| compound | symmetry | case | functional | net magnetic moment change Δμ [μB] |
|---|---|---|---|---|
| Cs<sub>2</sub>Th<sub>3</sub>Te<sub>6</sub> | C2/m, No. 12 | neutral missing cesium atom (V<sub>Cs</sub>), Cs-rich chemical potentials | ML-r2SCAN+rVV10 | 0.0 |
| Ti2TaN2 | Cmc21 | neutral Ti vacancy, Ti-rich | ML-r2SCAN meta-GGA | 0.0 |
| BaNi<sub>2</sub>P<sub>4</sub> | Fddd, No. 70 | neutral missing phosphorus atom (V<sub>P</sub>), P-rich chemical potentials | ML-r2SCAN meta-GGA | 0.0 |
| Al<sub>3</sub>Ge<sub>7</sub> | Im-3m, No. 229 | neutral missing aluminum atom (V<sub>Al</sub>), Al-rich chemical potentials | ML-r2SCAN meta-GGA | 0.0 |